* Rh2Si on β-Ga2O3(-201): ML-r²SCAN with HSE06 band edges (remark: this method failed a lab check) electron barrier 0.3 eV
* Sr2HfZrSi2Pt14 [C2/m]: ML-DFT-r2SCAN predicted band gap 0.0 eV
* RbRhNpS₃ [P2₁/m, No. 11], (103) facet: ML-r²SCAN+rVV10 surface energy 0.6 J/m²
* amorphous ZrO₂/TlTa interface: ML-DFT-r2SCAN (remark: a learned potential made the glass) unrelaxed work of separation 0.6 J/m²
* SrZr2Ag2C3O8 [P-3], C on Ag's site: ML-DFT-HSE06 (remark: further charges may be stable) transition level above valence band (0/-1) 1.8 eV
* Zn₀.₆₈₇₅Cd₀.₃₁₂₅Se/InP heterojunction grown on InP(001): ML-HSE06 + SOC (remark: this method failed a lab check) electron barrier from the first layer into the second -0.1 eV
* Rb3Li2SiAs3 [C2/m]: ML-optB86b-vdW predicted band gap 0.9 eV
* a-Zn₀.₅₅In₀.₃₂Mg₀.₁₃O₁.₁₆: ML-DFT-r2SCAN (remark: a learned potential made the glass) static dielectric constant 13
* Ni₂TlN₂ [I4/mmm, No. 139]: ML-DFT-r2SCAN bulk modulus 72 GPa
* cubic La₂O₃(110)/Sr₃SiO(100): ML-r²SCAN+rVV10 (remark: this method failed a lab check) work of separation 1.2 J/m²
* a-S-As-Se (30 at.% As and 10 at.% Se, balance S): ML-r²SCAN with HSE06's shift (remark: a learned potential made the glass; this method failed a lab check) predicted Tauc gap 2.0 eV
* HNpS₂ [P6̄m2, No. 187]: ML-DFT-r2SCAN bulk modulus 64 GPa
* a-Ta₀.₆₄Bi₀.₂Ti₀.₁₆O₂.₂₂: ML-r²SCAN with HSE06's shift (remark: a learned potential made the glass; this method failed a lab check) predicted Tauc gap 4.2 eV
* amorphous SiO₂–HfO₂ dielectric stack incorporating a layer of Cs–Pb–O with cation fractions of 75% Cs and 25% Pb: ML-DFT-r2SCAN (remark: a learned potential made the glass; this method failed a lab check; the HfO2 is largely crystalline) threshold shift -1.96 V
* Y₄SbAsSe₂ [P2/m, No. 10]: ML-r²SCAN+rVV10 plasma frequency 4.2 eV
* amorphous SiO₂–HfO₂ dielectric stack incorporating a layer of Rb–Y–O with cation fractions of 75% Rb and 25% Y: ML-DFT-r2SCAN (remark: a learned potential made the glass; this method failed a lab check; the HfO2 is largely crystalline) threshold shift -1.74 V